Estimated by a model fitted to DFT

We ran ML-r²SCAN+rVV10 on C2/m Al2O3(100) on I23 Bi12GeO20(110) and found that its W_sep is 0.53 J/m^2.

We ran ML-r²SCAN+rVV10 on L12 VRh3(100) covered by hexagonal VB2(10-12) and found that its W_sep is 5.17 J/m^2.

We ran ML-r²SCAN+rVV10 on orthorhombic TcP3(100) covered by orthorhombic ZnCl2(110) and found that its W_sep is 0.68 J/m^2.

We ran ML-r²SCAN+rVV10 on hexagonal YGa2(0001) covered by anti-ThCr2Si2-type Gd2BiO2(101) and found that its W_sep is 2.22 J/m^2.

When Fm-3m Ir(110) on P63/mmc C(0001) is calculated with ML-r²SCAN+rVV10, the W_sep is 0.85 J/m^2.

When tetragonal CoGa3(100) covered by hexagonal WC(10-10) is calculated with ML-r²SCAN+rVV10, the W_sep is 3 J/m^2.

When zinc-blende BN(100) covered by cubic Rb2PbCl6(100) is calculated with ML-r²SCAN+rVV10, the W_sep is 0.54 J/m^2.

When orthorhombic V2MoO8(010) covered by monoclinic AlNbO4(001) is calculated with ML-r²SCAN+rVV10, the W_sep is 1.43 J/m^2.

We ran ML-r²SCAN+rVV10 on cubic GaP(100) covered by hexagonal Pt2Ge(10-10) (remark: this method failed a lab check: work of separation) and found that its W_sep is 2.67 J/m^2.

We ran ML-r²SCAN+rVV10 on tetragonal RbN3(001) covered by MAX-phase Zr2InN(0001) (remark: this method failed a lab check: work of separation) and found that its W_sep is 2.38 J/m^2.

We ran ML-r²SCAN+rVV10 on orthorhombic HfSi(210) covered by hexagonal ZrB2(11-20) and found that its W_sep is 3.35 J/m^2.

When rhombohedral Ge4As2Te7(0001) covered by B2 HoHg(110) is calculated with ML-r²SCAN+rVV10 (remark: this method failed a lab check: work of separation), the W_sep is 1.46 J/m^2.

We ran ML-r²SCAN+rVV10 on corundum-type Cr2O3(0001) covered by hexagonal WC(10-10) (remark: this method failed a lab check: work of separation) and found that its W_sep is 1.01 J/m^2.

When R-3m Bi(0001) on P-3m1 Mg3Sb2(10-11) is calculated with ML-r²SCAN+rVV10 (remark: this method failed a lab check: work of separation), the W_sep is 0.46 J/m^2.

When Pm-3n Mo3Si(110) on Fm-3m PrH2(110) is calculated with ML-r²SCAN+rVV10, the W_sep is 2.8 J/m^2.

When hexagonal Ru(0001) covered by orthorhombic ZrTe5(010) is calculated with ML-r²SCAN+rVV10, the W_sep is 1.47 J/m^2.

When cubic GaAs(111)A covered by cubic PbS(111) is calculated with ML-r²SCAN+rVV10, the W_sep is 0.54 J/m^2.

We ran ML-r²SCAN+rVV10 on cubic Rb2Te(110) covered by cubic ScSb(100) (remark: this method failed a lab check: work of separation) and found that its W_sep is 0.4 J/m^2.

We ran ML-r²SCAN+rVV10 on rhombohedral RbTbSe2(0001) covered by face-centered cubic Al(100) (remark: this method failed a lab check: work of separation) and found that its W_sep is 0.29 J/m^2.

When SiO2(101) [P41212] covered by orthorhombic SrCaGe(001) is calculated with ML-r²SCAN+rVV10, the W_sep is 2.72 J/m^2.

We ran ML-r²SCAN+rVV10 on hexagonal AlN(0001)A covered by tetragonal TiH2(101) (remark: this method failed a lab check: work of separation) and found that its W_sep is 2.9 J/m^2.

When rhombohedral AlF3(11-20) covered by trigonal GeO2(10-11) is calculated with ML-r²SCAN+rVV10, the W_sep is 1.01 J/m^2.

We ran ML-r²SCAN+rVV10 on rhombohedral BaSnF6(11-20) covered by antifluorite Na2Te(111) and found that its W_sep is 0.42 J/m^2.

We ran ML-r²SCAN+rVV10 on rhombohedral Sr3P2O8(01-12) covered by monoclinic AlNbO4(20-1) and found that its W_sep is 1.07 J/m^2.